CuGaMnS$_{3}$ (space group No. 8) by ML-DFT-r2SCAN => clamped-ion permittivity ε$_{∞}$ computed with the r2SCAN functional 6.77
Br$_{2}$Pt (space group No. 12) by ML-r2SCAN+U+rVV10 and HSE06 => electronic part of the relative permittivity (ε$_{el}$) 5.03